Al$_x$Ga$_{1-x}$Sb (x = 0.0625)/In$_{0.6875}$Al$_{0.125}$Ga$_{0.1875}$As$_{0.75}$Sb$_{0.25}$ interface, pseudomorphic on GaAs$_{0.6875}$Sb$_{0.3125}$(001)
functional: ML-HSE06 with spin–orbit coupling
predicted first layer's gap: 0.63 eV

NiBiAs [P2$_1$/c, monoclinic]
functional: ML-DFT-r2SCAN
states at the Fermi level: 0.443 per eV per atom